Estimates, from a fitted model

Each compound, then its ML-estimated electrical resistivity [μΩ cm]
Nb2PTe2 | 128
AuCeSi3 | 59
Al2CePt2 | 54